Q: What does ML-r2SCAN+rVV10 give for monolayer GaS on Ag(111)?
A: The ideal work of separation (unrelaxed) is 0.44 J m-2.